Values estimated by a neural network for possibly hypothetical materials (not simulated directly):

Calculations on the (100) face of Ca2Ir3RhSn4 in #115 with ML-r2SCAN yield a work function of 4.0 eV.
Calculations on the (001) surface of Hf4ON in P2/m with ML-r2SCAN+rVV10 yield a work function of 4.1 eV.
With ML-PBEsol, we obtain for the (01-12) face of Al2NiSi in #164 a work function of 4.5 eV.
With ML-r2SCAN, we obtain for the (110) surface of CuAu2AlTe4 in I-42m a work function of 5.3 eV.